Approximate values from a learned model for known or invented materials.

Compound & Space group & Case & Method & Remark & Result \\
\hline
YSCl & Pnma & - & ML-r2SCAN and r2SCAN+rVV10 & - & clamped-ion dielectric permittivity ε(∞) 4.38 \\
Rb2OsOCl5 & I4mm & - & ML-HSE06 & - & estimated bandgap 2.34 eV \\
Cu2InAlTeS3 & P1 & temperature: 300 & ML-r²SCAN & - & direction-averaged phonon thermal conductivity of the isotopically pure crystal at 300 K from the Boltzmann transport equation with r2SCAN 4.9 W m-1 K-1 \\
amorphous Si63Al7Se30 & - & - & ML-r2SCAN+rVV10 & a learned potential made the glass & E_form -0.15 eV/atom \\
pyrochlore-type La2Zr2O7 (110) covered by ε-Ni3N (0001) & - & - & ML-r2SCAN+rVV10 with HSE06 band edges & this method failed a lab check & Schottky barrier height for electrons 2.26 eV \\
KSnO2 & P21/c & (100) surface & ML-r²SCAN & - & surface energy γ 0.23 J m⁻² \\
Ni2BeAl & P4/mmm & (201) face & ML-r²SCAN & - & workfunction 4.70 eV \\
FeRu on amorphous SiO2 & - & - & ML-r²SCAN & a learned potential made the glass; this method failed a lab check & eWF 4.38 eV \\
TlSr2IO6 & P21/c & - & ML-HSE06 & - & estimated bandgap 3.27 eV \\
I-42d CdSiAs2(110) on P63/mmc WB2(0001) & - & - & ML-r2SCAN+rVV10 & this method failed a lab check & W_sep 3.02 J m⁻² \\
HgGe2O5 & I4_1cd & - & ML-r²SCAN & - & clamped-ion dielectric permittivity ε(∞) 4.03 \\
YCd12Si2Te18 & Imm2 & - & ML-HSE06 & - & estimated bandgap 0.07 eV \\
monolayer InSe on Zn(10-10) & - & - & ML-r2SCAN+rVV10 & - & Wad (unrelaxed) 0.33 J m⁻² \\
Mn2CuAu6 & I4/mmm & - & ML-r²SCAN & - & estimated bandgap 0.00 eV \\
Y8As3Se4 & C2/m & - & ML-r2SCAN+rVV10 & - & Drude plasma frequency 2.89 eV \\
K2Ca6Mn3F20 & Cc & - & ML-r²SCAN & - & compression modulus 69 GPa \\